ML-r²SCAN predicts that a (010)-oriented ordered Mg2.5Zn0.5IrPd2 surface in Immm, #71 has a surface energy per unit area of 1.45 J m⁻².
ML-r²SCAN predicts that CsCl-type TmZn has a bulk elastic modulus of 72 GPa.
ML-r²SCAN gives CaPd2Mg2 in P4/nmm, #129 a shear elastic modulus of 21.5 GPa.
ML-r²SCAN predicts that a (100)-oriented Bi4Co2O11 surface in P-1, #2 (from the bulk band edges) has an ionization potential of 5.29 eV.
ML-r2SCAN+U gives ordered Hf0.125Zr0.125Ti0.75O2 in P-1, #2 a shear elastic modulus of 90 GPa.
ML-HSE gives BiCuS in Pnma, #62 an estimated band gap of 0.27 eV.
ML-r2SCAN with HSE06's shift gives melt-quenched amorphous (B2O3)0.426(La2O3)0.313(HfO2)0.261 (remark: a learned potential made the glass; this method failed a lab check) an estimated Tauc band gap of 6.12 eV.
ML-HSE gives a (111)-oriented L21 Fe2ZrSi surface (from the bulk band edges) an ionization potential of 3.67 eV.
ML-r2SCAN+rVV10 predicts that melt-quenched amorphous Zr0.66Hf0.19La0.15O1.547N0.252 (remark: a learned potential made the glass) has an E-modulus of 131 GPa.
ML-r²SCAN gives MgLa on InGaP2(001) a γ_int of -2.29 J m⁻².
ML-HSE06 + spin-orbit coupling predicts that the Ge0.5625Si0.4375/In0.0625Ga0.9375As0.8125P0.1875 heterojunction, (110) orientation, at the in-plane lattice constant of Ge (remark: this method failed a lab check) has a conduction band offset Ec(In0.0625Ga0.9375As0.8125P0.1875) − Ec(Si0.4375Ge0.5625) of 0.11 eV.
ML-r²SCAN gives La8IrZn2 in C2/m, #12 a shear elastic modulus of 13.2 GPa.
ML-HSE gives melt-quenched amorphous Si6As3Se18S73 (remark: a learned potential made the glass) an estimated Eg (without band tails) of 3.00 eV.
ML-HSE predicts that Rb5Sr2Li3La3Br21 in P-1, #2 has an estimated band gap of 5.28 eV.
an ML model of a dielectric-dependent hybrid + spin-orbit coupling gives Sr0.5Pb0.5SnO3/PbTiO3 on LSAT(001) (remark: this method failed a lab check) a conduction band offset Ec(PbTiO3) − Ec(Sr0.5Pb0.5SnO3) of -0.59 eV.
ML-r2SCAN+rVV10 with HSE06 band edges gives the WS2(0001)/Ba2PdF6(100) interface, coincidence cell 2 a valence band offset Ev(WS2) − Ev(Ba2PdF6) of 2.16 eV.